Machine-learning estimates for materials that may not exist:

* ScInAg2O4 (P-1): ML-r2SCAN+U (remark: without LO-TO splitting) ω_max(Γ) 629 cm-1
* Ba2CaH6 (P-3m1): ML-r2SCAN (remark: without LO-TO splitting) ω_max(Γ) 1138 cm-1
* SrLa2MnSe5 (I4/mcm): ML-r2SCAN+rVV10 (remark: without LO-TO splitting) ω_max(Γ) 278 cm-1
* Co4Ta2O9 (P-3c1): ML-r2SCAN+U (remark: without LO-TO splitting) ω_max(Γ) 790 cm-1
* BaMg5Sb4 (P-3m1): ML-r2SCAN+rVV10 (remark: without LO-TO splitting) ω_max(Γ) 257 cm-1
* MgSc4Zn3O10 (C2/c): ML-r2SCAN+U (remark: without LO-TO splitting) ω_max(Γ) 650 cm-1
* Ca2Ag(AsO4)2 (R3): ML-r2SCAN (remark: without LO-TO splitting) ω_max(Γ) 874 cm-1
* Rb3Sn2 (P43212): ML-r2SCAN (remark: without LO-TO splitting) ω_max(Γ) 162 cm-1